Machine-learning estimates, not calculations

When Ni3Sn4(001) (C2/m) covered by Au(111) (Fm-3m) is calculated with ML-estimated r²SCAN+rVV10, the work of separation is 2.1 J/m^2.
When NaRhO2(10-14) (R-3m) covered by CuRhO2(01-12) (R-3m) is calculated with ML-estimated r²SCAN+rVV10, the work of separation is 2.55 J/m^2.
We ran ML-estimated r²SCAN+rVV10 on Cu3NbS4(110) (P-43m) covered by Sr2Nb2O7(010) (Cmc2_1) and found that its work of separation is 0.95 J/m^2.
We ran ML-estimated r²SCAN+rVV10 on TiIr3(100) (Pm-3m) covered by Ir2Si(100) (Pnma) and found that its work of separation is 5.99 J/m^2.
When Sr(111)/TiO2-terminated BaTiO3(001) is calculated with ML-estimated r²SCAN+rVV10 (remark: this method failed a lab check: a work of adhesion's change between two substrates), the work of separation is 2.35 J/m^2.
When BiAlO3(11-20) (R3c) covered by NbSe3(10-1) (P2_1/m) is calculated with ML-estimated r²SCAN+rVV10 (remark: this method failed a lab check: work of separation), the work of separation is 0.37 J/m^2.
We ran ML-estimated r²SCAN+rVV10 on P-4m2 InGaAs2(001) [zincblende (100)] on P4/nmm AgLaOS(102) and found that its work of separation is 0.92 J/m^2.
We ran ML-estimated r²SCAN+rVV10 on BaPd(111) (Cmcm) covered by Ir(100) (Fm-3m) and found that its work of separation is 2.95 J/m^2.
We ran ML-estimated r²SCAN+rVV10 on TaSb2(10-1) (C2/m) covered by Pd2Si(11-21) (P-62m) and found that its work of separation is 1.57 J/m^2.
We ran ML-estimated r²SCAN+rVV10 on SrSe(100) (Fm-3m) covered by Ac(100) (Fm-3m) (remark: this method failed a lab check: work of separation) and found that its work of separation is 0.66 J/m^2.
When IrO2(101) (P4_2/mnm) covered by Cu3Sn(021) (Pmmn) is calculated with ML-estimated r²SCAN+rVV10, the work of separation is 1.99 J/m^2.
When FeP2(010) (Pnnm) covered by CuInSe2(101) (I-42d) is calculated with ML-estimated r²SCAN+rVV10, the work of separation is 0.88 J/m^2.